formula & symmetry & functional & predicted spin-orbit-corrected direct band-gap energy [eV] \\
\hline
orthorhombic Y$_4$AlSbSe$_9$ & Aea2 & ML-DFT-HSE06 & 2.6 \\